Learned estimates of DFT results for known or invented materials (not first-principles results)

Formula & Space group & System & Method & Remark & Result \\
\hline
cubic KBr (100) on SnZrO3 (001) [Pbam] & - & - & ML-r2SCAN+rVV10 with HSE06 band edges & - & valence band offset of the film with respect to the substrate -1.46 eV \\
Zn(0001) on GaPO4(01−12) (berlinite structure) & - & - & ML-r2SCAN+rVV10 & this method failed a lab check & W_sep 0.47 J/m^2 \\
Sn7SiO4 & C2, no. 5 & - & ML-r2SCAN+rVV10 & without LO-TO splitting & highest Γ-point phonon frequency 806 1/cm \\
Si-Ta-Al-O-N glass (cation ratio Si:Ta:Al = 59:28:13, N/(N+O) = 0.34) & - & - & ML-r2SCAN & a learned potential made the glass & predicted bandgap with tail states 2.51 eV \\
Y23ScFeSi7 & P1 & - & ML-r2SCAN & - & bulk modulus 55 GPa \\
Zn4CuLa5 & P4/mmm, no. 123 & - & ML-r2SCAN & - & elastic shear modulus 24.4 GPa \\
Ni(111) on Ti2N(101) (anti-rutile structure) & - & - & ML-r2SCAN+rVV10 & this method failed a lab check & W_sep 3.63 J/m^2 \\
orthorhombic YAlO3 (110) on orthorhombic ScAlN2 (010) [wurtzite (10-10)] & - & - & ML-r2SCAN+rVV10 with HSE06 band edges & - & valence band offset of the film with respect to the substrate -2.57 eV \\
Cr2Sr2TeO9 & P-1, no. 2 & - & ML-HSE06 & - & predicted band gap 2.83 eV \\
Ti5Te2(301) & C2/c, no. 15 & - & ML-r2SCAN & - & surface energy 1.10 J/m^2 \\
CdCu2SiSe4 & Pmn2_1, no. 31 & point defect Zn_i & an ML model of the study of a defect (r2SCAN, against HSE06's band edges) & further charges may be stable & E_form (mid-gap Fermi level, growth conditions favoring the defect) 2.70 eV \\
VBaSe4 & P1, no. 1 & - & ML-r2SCAN & - & ε_∞ 9.3 \\
amorphous Ta86Y8Hf6 oxide & - & - & ML-r2SCAN+rVV10 & a learned potential made the glass & mass density (ρ) 7.53 g/cm³ \\
UK2O2F4(131) & C2/m, no. 12 & from the bulk band edges & ML-HSE06 & - & ionisation energy 8.23 eV \\
B-Si-O-N glass (cation ratio B:Si = 61:39, N/(N+O) = 0.31) & - & - & ML-r2SCAN with HSE06's shift & a learned potential made the glass; this method failed a lab check & predicted E_Tauc 5.33 eV \\
amorphous Sb30Si20Te50 & - & - & ML-r2SCAN & a learned potential made the glass & static relative permittivity 22.6 \\
MoS2 monolayer contacted by AuIn2 (111) & - & - & ML-r2SCAN+rVV10 & - & unrelaxed work of separation W_sep 0.47 J/m^2 \\
TlK2SbCl6 & C222, no. 21 & - & ML-r2SCAN+rVV10 & - & bulk modulus 16.9 GPa \\
Hg0.6875Cd0.3125S0.8125Se0.1875/MgS heterojunction on MgS0.5Se0.5(001) & - & - & ML-HSE06 with spin–orbit coupling & this method failed a lab check & valence band offset of the first layer with respect to the second layer 1.45 eV \\
PdHg2CuSe4(101) & I-42m, no. 121 & - & ML-r2SCAN+rVV10 & - & surface energy 0.47 J/m^2 \\
Ta0.69Si0.19Hf0.12Ox glass & - & - & ML-r2SCAN+rVV10 & a learned potential made the glass & formation energy relative to the pure elements -3.08 eV/atom \\
BaxCa1−xHfO3 (x = 0.5)/BaxSr1−xZrO3 (x = 0.5) heterojunction on SrZr0.25Sn0.75O3(001) & - & - & an ML model of a dielectric-dependent hybrid with spin–orbit coupling & this method failed a lab check & conduction band offset of the second layer with respect to the first layer -0.48 eV \\
CrRh2Pt & P4/mmm & - & ML-r2SCAN & - & predicted band gap 0.00 eV \\
HBaSr2Sc2W2O12 & P-4m2, no. 115 & - & ML-r2SCAN+rVV10, from the Fermi surface & - & average plasma frequency ω_p 2.18 eV \\